compound  space group  functional  result
CaAu2Ge2  I4/mmm  ML-r2SCAN  bulk modulus (K) 85 GPa
YLiMnCl6  P-31c, no. 163  ML-r2SCAN+U+rVV10 shifted to the HSE06 gap  Abbe number 38.6